Estimated by a model fitted to DFT

## zinc-blende GaAs (F-43m), Sc on Ga's site next to interstitial vanadium (V, which isn't a vacancy)
ML-estimated HSE06 hybrid DFT results
binding energy (positive if they attract) (Sc_Ga(0) + vanadium_i(0) → Sc_Ga–vanadium_i(0)): 0.27 eV

## monoclinic Ga2O3, one Li atom in an interstitial position in the first coordination shell of Mn at an interstitial site
ML-predicted HSE06 results
pair binding energy (Li_i(+1) + Mn_i(+3) → Li_i–Mn_i(+4)): -0.87 eV

## 3C-SiC, Al_Si-Al_Si pair
ML-estimated HSE06 results
binding energy associated with Al_Si(-1) + Al_Si(0) → Al_Si–Al_Si(-1): 0.12 eV

## In0.5Ga0.5As, with In and Ga in alternate (001) planes (the real alloy is mostly random), substitutional O on the As site and the Sn_In substitutional defect side by side
ML-HSE06 results
binding energy (positive if they attract) (Fermi level at mid-gap): -0.38 eV